These calculated values have been blurred a little, so none is exact

Compound	Symmetry	System	Theory	Remark	Result
α-quartz SiO2	-	Sn_Si-O_i pair	approximate HSE06	-	complex binding energy for total charge +1 0.63 eV
BN	P63/mmc	W in interstitial configuration with charge +2, hexagonal, unpaired electrons: 2	approximate r2SCAN	-	migration barrier (within the (0 0 1) plane) 1.91 eV
monoclinic HfO2	-	1NN complex of Y on the Hf sublattice with Mg substituting for Hf	approximate HSE06	-	transition level for 0/-1 relative to the VBM 0.84 eV
fluorite CaF2	-	Na on Ca's site next to Na on Ca's site	approximate HSE06	-	E(-1/-2) − E_VBM 2.16 eV
HfZrO4	Pc	Al_Zr-N_O pair, an ordered alloy	approximate HSE06	-	binding energy (positive if they attract) (Al_Zr(-1) + N_O(0) → Al_Zr–N_O(-1)) 0.31 eV
cubic In2O3	-	S on O's site	approximate HSE06	-	transition level for +2/0 relative to the VBM 1.57 eV
β-Ga2O3	-	C_O substitutional defect next to a single N atom replacing O	approximate HSE06	the host may rearrange around C_O(+2)	binding energy (positive if they attract) (C_O(+2) + N_O(-1) → C_O–N_O(+1)) 2.5 eV
θ-Al2O3	-	N_O-V_Al pair	approximate HSE06	N_O–v_Al(+2) can rearrange into a lower defect; N_O–v_Al can rearrange into a lower defect; the host may rearrange around v_Al(+1)	fixed-charge binding energy for N_O(+1) + v_Al(+1) → N_O–v_Al(+2) 5.51 eV
4H-SiC	-	nearest-neighbor pair of P substituting for C and Be on the Si site	approximate HSE06	-	pair binding energy at total charge -1 2.18 eV
hexagonal GaN	-	1NN complex of B occupying one Ga site with an extra N atom between lattice sites	approximate HSE06	-	binding energy of the pair in charge state -1 1.62 eV
c-Si	-	Ge on Si's site next to Pt on Si's site	approximate HSE06	-	fixed-charge binding energy for Ge_Si(0) + Pt_Si(+1) → Ge_Si–Pt_Si(+1) -0.21 eV
hexagonal GeO2	-	N on O's site next to N on O's site	approximate HSE06	-	neutral-state association energy 1.39 eV